The numbers that follow are not calculations or measurements: all are machine-learned estimates of what the specified method would give. Some random noise has been added.

Note that the ML-predicted HSE06 pair binding energy (neutral charge states, negative if unbound) for a pair of adjacent defects in Si (Fd-3m) comprising interstitial Zr and a single Pt atom replacing Si is about 1.6 eV.
Modelling the defect in Si (Fd-3m) made by adding interstitial F to the vacancy-centred B4V cluster with ML-predicted HSE06, one finds that the trap binding energy (last interstitial only, all species neutral, positive if trapped) is 3.14 eV.
The ML-predicted HSE06 value of the neutral-pair binding energy (positive when the pair is more stable than its separate neutral parts) for the nearest-neighbour configuration of a single Au interstitial and the Bi-on-Ge substitution in SiGe, ordered as zinc blende (the real alloy is random) is 0.97 eV.
In this work, the defect binding energy (pair and separate parts all uncharged, positive means bound) for a pair of adjacent defects in SiGe, ordered as zinc blende (the real alloy is random) comprising Ga occupying one Si site and a single Sb atom replacing Ge at the ML-predicted HSE06 level is 2.0 eV.
With the ML-predicted HSE06 functional, the sequential binding energy (energy with which the preformed neutral cluster holds one further neutral interstitial) for the defect in germanium made by adding the H interstitial to a dopant-vacancy complex of composition C4V works out to 3.2 eV.
This section concerns an interstitial B atom immediately neighbouring Al substituting for Ge in germanium, whose binding energy (separated minus paired, all defects neutral) in ML-predicted HSE06 is 0.72 eV.
ML-predicted HSE06 predicts the total vacancy-dopant binding energy for a monovacancy with two In and two P substituted in its first shell in Ge (Fd-3m) (remark: all defects neutral) to be 4.77 eV.
According to ML-predicted HSE06, the incremental binding energy (separate cluster and interstitial minus the combined complex, all neutral) for one Fe atom in an interstitial position held at a complex of one vacancy and three Sn on adjoining lattice sites in Si equals 2.21 eV.
Entry for the Pd interstitial next to a single vanadium interstitial in Si: ML-predicted HSE06 binding energy (neutral pair relative to its separate neutral parts, positive if bound) = about 0.8 eV.
